These calculated values have been blurred a little, so none is exact.

Density functional theory with approximate HSE06 puts the transition level (0/+6) below E_c for a C–W defect pair (C_{O}–W_{Hf}) in monoclinic ordered Hf0.5Zr0.5O2 (Pc, #7, an ordered alloy) (remark: the host may rearrange around C_O–W_Hf(+6); C_O–W_Hf(+6) may not be converged) at 3.02 eV.
The transition level (+5/+7) below E_c for a C–Hf defect pair (C_{O}–Hf_{In}) in cubic indium oxide (remark: C_O–Hf_In(+7) may not be converged; the host may rearrange around C_O–Hf_In(+5); C_O–Hf_In(+5) may not be converged), according to approximate HSE06, is about 1.7 eV.
Approximate HSE06 | a N–Si defect pair (N_{O}–Si_{Ge}) in quartz-type germanium dioxide (remark: the host may rearrange around N_O–Si_Ge(+2)) | double donor level (+1/+2) below E_c | 4.1 eV
Approximate HSE06 predicts the donor level (0/+1) below E_c for N on O's site next to P on Si's site in ZrSiO4 (I41/amd) to be 4.5 eV.
Property: transition level (-3/0) below E_c; system: a F–Zr defect pair (F_{O}–Zr_{Hf}) in orthorhombic hafnium oxide (Pca21, #29) (remark: some electrons of F_O–Zr_Hf(-3) may be the host's own); approximate HSE06 value: about 1.37 eV.
Approximate HSE06 puts the triple acceptor level (-3/-2) below E_c for C on Si's site next to a vacancy of O in alpha-quartz SiO2 (P3221) (remark: some electrons of C_Si–v_O(-3) may be the host's own; C_Si–v_O(-3) may not be converged) at 0.2 eV.
In this work, the triple acceptor level (-3/-2) below E_c for a Lu–Si defect pair (Lu_{Hf}–Si_{Hf}) in m-hafnium oxide (remark: some electrons of Lu_Hf–Si_Hf(-2) may be the host's own; some electrons of Lu_Hf–Si_Hf(-3) may be the host's own) at the approximate HSE06 level is about 0.30 eV.
The approximate HSE06 functional places the transition level (-4/-3) below E_c for a B–C defect pair (B_{Si}–C_{Si}) in β-silicon nitride (P63/m, #176) (remark: some electrons of B_Si–C_Si(-4) may be the host's own; B_Si–C_Si(-4) may not be converged) at about 0.7 eV.
